Estimated by a model fitted to DFT

α-gallium nitride, Li_i-v_Ga complex by surrogate hybrid DFT (HSE06) -> binding energy (positive if they attract) (v_Ga(-1) + Li_i(+1) → v_Ga–Li_i(0)) 1.84 eV
α-alumina, Sn_Al-C_O complex by ML-predicted hybrid DFT (HSE06) -> binding energy (positive if they attract) (between neutral defects) 3.95 eV